Machine-learning estimates, not calculations

Task: estimate the surrogate r2SCAN+rVV10 result for Pnma Co2Si(101) on I4/m Ti5Se4(110).
Answer: work per unit area to separate the interface into two free surfaces 2.43 J/m^2

Q: What does surrogate r2SCAN+rVV10 give for P6/mmm MgB2(10-11) on R-3m Bi4Se3(0001)?
A: The work per unit area to separate the interface into two free surfaces is 0.72 J/m^2.

Q: What does surrogate r2SCAN+rVV10 give for a pyrite CuS2(110)/hexagonal Cd(10-10) junction?
A: The work per unit area to separate the interface into two free surfaces is 1.03 J/m^2.

Q: What does surrogate r2SCAN+rVV10 give for a trigonal Ti6O(10-10)/WC-type ZrTe(10-10) junction?
A: The work per unit area to separate the interface into two free surfaces is 1.95 J/m^2.

Task: estimate the surrogate r2SCAN+rVV10 result for Cmcm TiSi2(010) on Fm-3m HoTe(100).
Answer: work per unit area to separate the interface into two free surfaces 1.79 J/m^2

Task: estimate the surrogate r2SCAN+rVV10 result for a SiO2(100) [I-42d]/cubic LiCl(100) junction.
Answer: work per unit area to separate the interface into two free surfaces 0.93 J/m^2

Q: What does surrogate r2SCAN+rVV10 give for Fm-3m Al(100) on Fm-3m La(111)?
A: The work per unit area to separate the interface into two free surfaces is 2.27 J/m^2.

Task: estimate the surrogate r2SCAN+rVV10 result for P63/mmc Al5C3N(0001) on I41/amd CaCrO4(101).
Answer: work per unit area to separate the interface into two free surfaces 0.83 J/m^2

Q: What does surrogate r2SCAN+rVV10 give for Ag(001) on BN(0001) (layered boron nitride structure) (remark: this method failed its lab check)?
A: The reversible work per unit area to separate the interface into two free surfaces is 0.4 J/m^2.

Q: What does surrogate r2SCAN+rVV10 give for a tetragonal NbP(101)/trigonal La2O3(0001) junction (remark: this method failed a lab check: work of separation)?
A: The work per unit area to separate the interface into two free surfaces is 1.51 J/m^2.

Task: estimate the surrogate r2SCAN+rVV10 result for an orthorhombic LaGaO3(001)/cubic CdSe(110) junction.
Answer: work per unit area to separate the interface into two free surfaces 0.7 J/m^2

Task: estimate the surrogate r2SCAN+rVV10 result for an α-Al(100)/hexagonal ScTe(10-13) junction.
Answer: work per unit area to separate the interface into two free surfaces 1.71 J/m^2